Calculated results with some random noise added

tetragonal SrTiO<sub>3</sub>, hydrogen hopping between interstitial positions, 1+ charge state / approximate r²SCAN / E<sub>mig</sub> for 3D diffusion: 0.31 eV
anatase TiO<sub>2</sub>, vacancy-assisted diffusion of substitutional gallium on titanium sites, 5- charge state / approximate r²SCAN (remark: The guest and the vacancy have formal charges of one sign, so they may repel, and be kept together only by the definition) / migration energy barrier along the [0 1 0] direction: 2 eV